Estimated by a model fitted to DFT

formula	symmetry	case	method	remark	result
carbon	Fd-3m, #227	C_i-Te_C	estimated HSE	-	E_bind (positive means attraction) for Te_C× + C_i′ -> (Te_C-C_i)′ 4.75 eV
baddeleyite (zirconium(IV) oxide)	-	W_Zr-Ti_Zr	ML-estimated HSE	shallow levels aren't counted	charge-state transition level (+/0) under the CBM 1.73 eV
m-hafnium(IV) oxide	-	Cu_i-Va_Hf	ML-predicted HSE	-	E_bind (positive means attraction) for Va_Hf′′′′ + Cu_i• -> (Va_Hf-Cu_i)′′′ 3.21 eV
3C-carborundum	-	O_i-Bi_C	ML-estimated HSE	shallow levels aren't counted	charge-state transition level (2+/+) referenced to the VBM 0.26 eV
zincblende zinc monosulfide	-	Te_S-Sr_Zn	estimated HSE	-	E_bind (positive means attraction) for Sr_Zn× + Te_S• -> (Sr_Zn-Te_S)• 0.13 eV
wurtzite GaN	P63mc	interstitial Be next to interstitial Ga	surrogate HSE	shallow levels aren't counted	charge-state transition level (5+/3+) under the CBM 1.93 eV
bixbyite diindium trioxide	Ia-3, #206	Ti_In-Ca_In	surrogate HSE	-	E_bind (positive means attraction) for Fermi level in the middle of the gap 0.57 eV
h-boron nitride	P6_3/mmc, #194	Va_B-Mo_B	estimated HSE	-	E_bind (positive means attraction) for Mo_B× + Va_B′ -> (Mo_B-Va_B)′ 3.84 eV